Every entry in this file is a machine-learned estimate of what the listed functional would return, not a calculated or measured result. Some random noise has been added.

Property: work of separation (relaxed, with the impurity staying on whichever surface gives the lower energy); system: an interface holding 5.5 silicon atoms per square nanometre between Au(001) and bixbyite-structured In2O3(110) (remark: this method failed a lab check: a work of adhesion's change between two substrates); surrogate r2SCAN+rVV10 value: 1.9 J/m^2.
The table lists the surrogate r2SCAN+rVV10 work of adhesion (energy per area to part the interface into relaxed surfaces, leaving the impurity where the energy is lower) for Ni(001) bonded to Pd-terminated PdCoO2(0001) with carbon at a dose of 9.4e14 cm^-2 in between (remark: this method has passed no lab check, and failed one on pairs that react) as 4.7 J/m^2.
Question: For N-terminated tungsten carbide-structured TaN(0001) coated with Cu(111), with 3.8 chlorine atoms per square nanometre at the boundary (remark: this method has passed no lab check, and failed one on pairs that react), what is the relaxed adhesion energy (work per area to split the interface, minimized over which surface keeps the impurity) in surrogate r2SCAN+rVV10? Answer: 0.33 J/m^2.
Q: What is the surrogate r²SCAN relaxed film-substrate work of separation for the Au(111)-on-WB(112) interface carrying 4.3e14 fluorine atoms per square centimetre (remark: not checked against measurements)? A: 0.71 J/m^2.
According to surrogate r²SCAN, the relaxed work of separation (impurity left on the energetically preferred surface) for the Pt(001)-on-α-cristobalite-structured SiO2(101) interface carrying 5.7e14 atoms/cm² of fluorine (remark: not checked against measurements) equals 0.1 J/m^2.
